Estimates for ideal, clean interfaces

LuS(100) [Fm-3m]/Cr3C(011) [Pnma] by ML-estimated r2SCAN+rVV10 -> interface separation energy 2.5 J m-2
ZnWO4(010) [P2/c]/BeS(110) [F-43m] by ML-estimated r2SCAN+rVV10 -> interface separation energy 0.8 J m-2
Fm-3m Cu(110) on Fm-3m Rb2TeCl6(111) by ML-estimated r2SCAN+rVV10 (remark: this method failed a lab check: work of separation) -> interface separation energy 0.88 J m-2
Pm-3n V3Si(111) on Cmcm YSi(010) by ML-estimated r2SCAN+rVV10 -> interface separation energy 2.39 J m-2